Estimated by a model fitted to DFT

Compound	System	Theory	Remark	Result
hexagonal La2O3	Br_O substitutional defect as a nearest neighbour of Zn occupying one La site	ML-HSE06	shallow levels aren't counted	E(0/-2) − E_VBM 4.66 eV
hafnon (HfSiO4)	Al substituting for Si directly beside Na at a site normally held by Si	ML-HSE06	-	binding energy (positive if they attract) (Fermi level at the conduction band's bottom) -1.02 eV